ML-r²SCAN+rVV10 predicts that SnGe6Sb2Te13 (space group P4332) has an electron effective mass of 0.37 m_e.

ML-r²SCAN+rVV10 predicts that the GeNi2Te5 (10-10) surface (space group P63/mmc) has a work function of 4.82 eV.

ML-r2SCAN predicts that the TiCr2/SiGe(110) contact has an interface energy of 0.21 J/m².

ML-PBEsol predicts that the Al3Hf2RhSb3 (0001) surface (space group P63/mcm) has a work function of 4.27 eV.

ML-r2SCAN predicts that Hf–Al–Zr–O glass (18.6 at.% Hf, 14.3 at.% Al, 2.9 at.% Zr and 64.3 at.% O) (remark: a learned potential made the glass) has a static dielectric constant of 15.6.

ML-DD-RSH-CAM with spin-orbit coupling predicts that F2O2TaTl (space group Cc) has a predicted band gap of 5.60 eV.

ML-r2SCAN predicts that the AlNaS2 (01-15) surface (space group R-3m) has a surface energy of 0.38 J/m2.

ML-PBEsol+U gives CrF4Rb (space group P4/mbm) (remark: without LO-TO splitting) a highest zone-center phonon of 624 cm-1.